Approximate values from a learned model for real and hypothetical materials (not calculations):

With ML-r2SCAN with HSE06 band edges, we obtain for C on As's site in SiAs4Te7 in P-3m1 (remark: further charges may be stable) a charge-state transition level (-/0) referenced to the VBM of 0.00 eV.